At the ML-r²SCAN+rVV10 level, amorphous Hf88Ta8La4 oxide (remark: a learned potential made the glass) shows an elastic modulus of 143 GPa.
At the ML-r²SCAN+rVV10 level, amorphous Si61B23H12C4 at 2.414 g/cm³ (remark: a learned potential made the glass) shows an elastic modulus of 132 GPa.